Estimated by a model fitted to DFT

F-43m CdTe(110) on F-43m BP(100) | ML-estimated r2SCAN+rVV10 | work of separation 1.24 J/m²
SrS(100)/LaSeF(10-10) | ML-estimated r2SCAN+rVV10 | work of separation 0.68 J/m²
P-62m Pd2Si(10-10) on Fd-3m PrMg2(110) | ML-estimated r2SCAN+rVV10 | work of separation 2.99 J/m²
Pt(111)/Zr(10-11) | ML-estimated r2SCAN+rVV10 | work of separation 5.69 J/m²
VB(010)/ZrTe(10-11) | ML-estimated r2SCAN+rVV10 | work of separation 3.28 J/m²
ZrSi2(010)/PtGe(001) | ML-estimated r2SCAN+rVV10 | work of separation 2.87 J/m²
Ru7B3(10-10)/hexagonal CdS(11-20) | ML-estimated r2SCAN+rVV10 (remark: this method failed a lab check: work of separation) | work of separation 1.74 J/m²
CuPd(110)/NiGe(111) | ML-estimated r2SCAN+rVV10 (remark: this method has passed no lab check, and failed one on pairs that react) | work of separation 3.33 J/m²
ZrSiSe(001)/CuAlS2(110) | ML-estimated r2SCAN+rVV10 (remark: this method failed a lab check: work of separation) | work of separation 0.37 J/m²
Ba2PbO4(110)/cubic C(110) | ML-estimated r2SCAN+rVV10 | work of separation 1.79 J/m²
Mo3Ga(100)/ScTaO4(010) | ML-estimated r2SCAN+rVV10 (remark: this method failed a lab check: work of separation) | work of separation 1.82 J/m²
V3B2(110)/BiI3(01-12) | ML-estimated r2SCAN+rVV10 (remark: this method failed a lab check: work of separation) | work of separation 2.62 J/m²
IrGe(011)/hexagonal NbN(10-10) | ML-estimated r2SCAN+rVV10 | work of separation 1.42 J/m²
Sn(100)/Zr3O(0001) | ML-estimated r2SCAN+rVV10 | work of separation 3.21 J/m²
Al3Sc(111)/zinc blende-structured BN(110) | ML-estimated r2SCAN+rVV10 (remark: this method failed its lab check) | work of separation 1.51 J/m²
Pt(100)/MgSe2(100) | ML-estimated r2SCAN+rVV10 (remark: this method failed a lab check: work of separation) | work of separation 2.17 J/m²
Cmc21 WP2(010) on Fm-3m Co(100) | ML-estimated r2SCAN+rVV10 | work of separation 3.05 J/m²
Cu2HgGeS4(110)/HgCdTe2(100) [zincblende (110)] | ML-estimated r2SCAN+rVV10 | work of separation 0.41 J/m²
YIr2(111)/Bi2Se3(0001) | ML-estimated r2SCAN+rVV10 (remark: this method failed a lab check: work of separation) | work of separation 2.03 J/m²
YAg(110)/CdP2(010) | ML-estimated r2SCAN+rVV10 (remark: this method failed a lab check: work of separation) | work of separation 1.71 J/m²
Rb2SnCl6(100)/ferroelectric orthorhombic ZrO2(110) | ML-estimated r2SCAN+rVV10 | work of separation 0.43 J/m²
P-6m2 MoC(10-10) on Pm-3m Mg3NF3(100) | ML-estimated r2SCAN+rVV10 (remark: this method failed a lab check: work of separation) | work of separation 1.36 J/m²
Pm-3m SrHg(111) on P6/mmm SrPd5(0001) | ML-estimated r2SCAN+rVV10 | work of separation 3.49 J/m²
cubic GaN(111)A/GaS(0001) | ML-estimated r2SCAN+rVV10 | work of separation 0.14 J/m²
In(101)/Rb2PbCl6(111) | ML-estimated r2SCAN+rVV10 (remark: this method failed a lab check: work of separation) | work of separation 1.14 J/m²
C2/m Ni3Sn4(20-1) on R-3m RbSmO2(0001) | ML-estimated r2SCAN+rVV10 (remark: this method failed a lab check: work of separation) | work of separation 0.52 J/m²
Pnma Nb2C(100) on Pna21 ZnCl2(110) | ML-estimated r2SCAN+rVV10 (remark: this method failed a lab check: work of separation) | work of separation 1.74 J/m²
Pnma Co2Si(100) on Pm-3n V3Sb(110) | ML-estimated r2SCAN+rVV10 | work of separation 5.93 J/m²
As2S3(010)/GeSb2Te4(0001) | ML-estimated r2SCAN+rVV10 | work of separation 0.25 J/m²
YAlO3(110)/hexagonal BN(0001) | ML-estimated r2SCAN+rVV10 | work of separation 0.36 J/m²
Ir2P(111)/NaH(100) | ML-estimated r2SCAN+rVV10 (remark: this method failed a lab check: work of separation) | work of separation 1.75 J/m²
Cmmm BiTi8O7(010) on Pna21 ZnCl2(100) | ML-estimated r2SCAN+rVV10 (remark: this method failed a lab check: work of separation) | work of separation 0.91 J/m²